| Formula | Symmetry | Method | Remark | Result |
|---|---|---|---|---|
| Ra2YGaCr2O7 | Ima2, no. 46 | ML-r2SCAN+U | - | hole mass 3 m_e |
| amorphous germanium-antimony-tellurium-selenium (15 at.% Ge, 25 at.% Sb, 45 at.% Te and 15 at.% Se) | - | ML-r2SCAN with HSE06's shift | a learned potential made the glass; this method failed a lab check | predicted optical band gap (Tauc) 0.7 eV |
| bilayer Zr3Se2 | - | ML-r2SCAN+rVV10 | this method failed a lab check | work of separation 0.45 J/m2 |
| niobium ditelluride(0001) surface | P63/mmc, no. 194 | ML-r2SCAN+rVV10 | - | vacuum work function 5.2 eV |
| CaCu2Zn3 | P6/mmm, no. 191 | ML-r²SCAN | - | electron-phonon resistivity at 300 K 11 micro-ohm cm |
| Sn(101) contact to 1L phosphorene | - | ML-r2SCAN+rVV10 | - | work of adhesion W_adh for rigid separation 0.5 J/m2 |
| amorphous silicon-arsenic-tellurium (10 at.% Si, 55 at.% As and 35 at.% Te) | - | ML-r2SCAN+D3 | a learned potential made the glass | predicted electronic band gap ignoring tail states 1.2 eV |
| RbMgBO3 | C2, no. 5 | ML-r²SCAN | - | average electron effective mass 0.5 m_e |